Surrogate-model predictions

Compound; Space group; System; Theory; Remark; Result
tetragonal GeO2; -; Ga on the Ge sublattice adjacent to Te occupying one O site; estimated HSE06; shallow levels aren't counted; ε(+3/+1) above the valence band maximum 0.98 eV
zinc-blende GaSb; -; Ga_Sb-Ni_i complex; ML-HSE06; shallow levels aren't counted; transition level above valence band (0/-1) 0.17 eV
theta-Al2O3; C2/m; Hf substituting for Al as a nearest neighbour of the Ni_Al substitutional defect; ML-predicted HSE06; shallow levels aren't counted; +1/0 ionization level above the VBM 1.14 eV
wurtzite GaN; -; F_i defect in the first coordination shell of substitutional C on the N site; ML-predicted HSE06; shallow levels aren't counted; +2/0 thermodynamic level (from VBM) 0.92 eV
monoclinic HfO2; -; indium in place of one hafnium atom paired with a hafnium atom at an interstitial site; ML-estimated HSE06; shallow levels aren't counted; ε(+1/0) referenced to the valence band edge 4.68 eV
beta-Ga2O3; -; first-neighbour pair formed by the Li_Ga substitutional defect and the O_i defect; surrogate HSE06; shallow levels aren't counted; transition level above valence band (0/-1) 1.85 eV
baddeleyite (ZrO2); -; Sc on the Zr site beside Sb in place of one Zr atom; ML-estimated HSE06; shallow levels aren't counted; transition level above valence band (0/-2) 3.73 eV
MgO; Fm-3m; Ti on Mg's site next to Ti on Mg's site; ML-HSE06; shallow levels aren't counted; location of ε(+1/0) above the valence band edge 5.03 eV
α-quartz SiO2; -; substitutional Li on the Si sublattice beside Ge substituting for Si; estimated HSE06; shallow levels aren't counted; transition level above valence band (-1/-2) 3.71 eV
c-In2O3; -; Te on O's site next to W on In's site; surrogate HSE06; shallow levels aren't counted; +3/+2 ionization level above the VBM 2.44 eV
CaF2; Fm-3m; nearest-neighbor pair of La on the Ca site and an Al_Ca substitution; ML-predicted HSE06; shallow levels aren't counted; transition level above valence band (0/-1) 9.25 eV
anatase TiO2; -; first-neighbour pair formed by a single S atom replacing O and Ca occupying one Ti site; estimated HSE06; shallow levels aren't counted; transition level above valence band (0/-2) 2.49 eV